A fitted model's guesses.

We ran ML-r²SCAN on crystalline Hf3MoC4 on amorphous SiO2 (remark: a learned potential made the glass) and found that its unrelaxed work of adhesion is 1.07 J/m^2.